GeBi3Mo10 (space group P2/m, No. 10); ML-DFT (PBEsol); electron-phonon resistivity at 300 K: 43.1 μΩ-cm
Y4S3 (space group Cmmm); ML-DFT (PBEsol); electron-phonon resistivity at 300 K: 43.5 μΩ-cm
Mg3Fe2 (space group P4/mmm, No. 123); ML-r2SCAN meta-GGA; electron-phonon resistivity at 300 K: 15.6 μΩ-cm
EuPdCu2 (space group Cmcm, No. 63); ML-DFT (PBEsol); electron-phonon resistivity at 300 K: 13.6 μΩ-cm
Ta4V2Ni3B6 (space group R3); ML-DFT (PBEsol); electron-phonon resistivity at 300 K: 43.5 μΩ-cm
Sc7TiIn4C4 (space group I-42m, No. 121); ML-r2SCAN meta-GGA; electron-phonon resistivity at 300 K: 35.2 μΩ-cm
Mn7Fe7Mo2 (space group Im-3m, No. 229); ML-r2SCAN meta-GGA; electron-phonon resistivity at 300 K: 53 μΩ-cm
TiInSb (space group P4/nmm, No. 129); ML-r2SCAN meta-GGA; electron-phonon resistivity at 300 K: 49 μΩ-cm
Ba6Sn2NS (space group Fm-3m); ML-r2SCAN meta-GGA; electron-phonon resistivity at 300 K: 127 μΩ-cm
Fe5Sn (space group P-3m1, No. 164); ML-PBEsol + spin-orbit coupling; electron-phonon resistivity at 300 K: 20.4 μΩ-cm
WFe2 (space group C2/m); ML-r2SCAN meta-GGA; electron-phonon resistivity at 300 K: 34.1 μΩ-cm
CeNiAg (space group P-62m, No. 189); ML-PBEsol + spin-orbit coupling; electron-phonon resistivity at 300 K: 61 μΩ-cm